Properties predicted by machine learning for possibly hypothetical materials:

Compound, Symmetry, Case, Functional, Remark, Result
Na2SiB3, #166, -, ML-r²SCAN, -, ΔEf 0.0 eV per atom
Hf5Sn3O, #71, (001) surface, ML-r2SCAN+rVV10, -, work function φ 3.7 eV
Y3Pt2Si9, #71, "neutral Pt monovacancy, Pt-rich", ML-r²SCAN, -, defect formation energy 2.6 eV
ThV8Cd2O24, P-1, "Cd migration by the vacancy mechanism, charge: 2, path: the easiest", ML-r2SCAN on a learned potential's paths, -, migration energy 1.6 eV
P4/mmm Sr2Nb5O9 (001) grown on Pm-3m CoAl (110), -, -, ML-r2SCAN+rVV10, this method failed a lab check, interface separation energy 1.6 J m-2
largely disordered La deposited on amorphous Al2O3, -, -, ML-r²SCAN, a learned potential made the glass, work of separation W_sep without relaxation 3.7 J m-2
Rb4NCdGa2, #160, -, ML-r2SCAN+rVV10, -, estimated bandgap 0.0 eV
InAs/In0.625Al0.375As0.4375P0.5625 on a (001) InP substrate, -, -, ML-HSE06 + SOC, this method failed a lab check, band offset CBM(In0.625Al0.375As0.4375P0.5625) − CBM(InAs) 0.8 eV
bilayer CrPSe4, -, -, ML-r2SCAN+rVV10, this method failed a lab check, separation work 0.27 J m-2
RbFe4N4, #87, (100) surface, ML-r²SCAN, -, γ_surf 0.8 J m-2
amorphous C95N4Al1 at 3.523 g/cm³, -, -, ML-r2SCAN+rVV10, a learned potential made the glass, formation energy relative to the pure elements 0.5 eV per atom
amorphous Hf41Sc31Al15Ta13 oxide, -, -, ML-r²SCAN, a learned potential made the glass, static dielectric constant 18
Li3La4CuO4Te4, #111, -, ML-r²SCAN, -, electron effective mass 1.2 mₑ
C6H4Cl3CsN2O3, #11, -, ML-HSE, -, estimated bandgap 4.5 eV
amorphous Al93Sb4Zn3 oxide, -, -, ML-r²SCAN, a learned potential made the glass, static dielectric constant 9
DyCu4In8, #139, "neutral In monovacancy, In-rich", ML-r²SCAN, -, defect formation energy -0.1 eV
AlV6N7, #166, (10-14) surface, ML-RPBE, -, *OH adsorption energy ΔE from RPBE -1.0 eV
CoNi6Rh, #123, (111) surface, ML-r²SCAN, -, work function φ 4.7 eV
Nd(OH)2Cl (neodymium dihydroxychloride), #11, "(001) surface, from the bulk band edges", ML-HSE, 4f levels left out, valence band maximum below the vacuum level 8.2 eV
Mn2NiPt5RhAu, #148, -, ML-r²SCAN, -, plasma energy ħω_p 3.8 eV
Pm-3m SrZrO3 (110)/I41/amd YPO4 (100), -, -, ML-r2SCAN+rVV10 with HSE06 band edges, -, band offset VBM(SrZrO3) − VBM(YPO4) 1.0 eV
ScPtSn, #189, (10-10) surface, ML-r2SCAN+rVV10, -, work function φ 4.1 eV
YN, Fm-3m, "N migration by the vacancy mechanism, charge: -3, path: the easiest", ML-r2SCAN on a learned potential's paths, -, migration energy 2.6 eV
C54-structured TiSi2 (001) covered by Rh (111), -, -, ML-r2SCAN+rVV10, this method failed a lab check, work of interfacial separation per unit area 5.2 J m-2
Ca3AcH9, #221, -, ML-r²SCAN, -, rigidity modulus 36 GPa
Pr9Sc2TlO18, #65, "neutral O monovacancy, O-rich", ML-r²SCAN, -, defect formation energy 2.6 eV
Ag2MnSiSe4, #7, (100) surface, ML-r2SCAN+rVV10, -, valence band maximum below the vacuum level 5.8 eV
non-crystalline Hf-Nb-La-Si-O (cation ratio Hf:Nb:La:Si = 45:40:11:4), -, -, ML-r2SCAN+rVV10, a learned potential made the glass, formation energy relative to the pure elements -3.3 eV per atom
non-crystalline Al-Si-Ta-Hf-O (cation ratio Al:Si:Ta:Hf = 32:28:24:16), -, -, ML-r²SCAN, a learned potential made the glass, static dielectric constant 9
Lu3Au deposited on amorphous Al2O3, -, -, ML-r²SCAN, a learned potential made the glass, work of separation W_sep without relaxation 3.8 J m-2
"Fm-3m BaO (100) grown on P-6m2 MoC (10-10), fit 2", -, -, ML-r2SCAN+rVV10, this method failed a lab check, interface separation energy 0.7 J m-2
"non-crystalline germanium-tellurium-selenium (19 at.% Ge, 32 at.% Te and 49 at.% Se)", -, -, ML-r2SCAN with HSE06's shift, a learned potential made the glass; this method failed a lab check, estimated optical band gap Eg from the Tauc plot 1.1 eV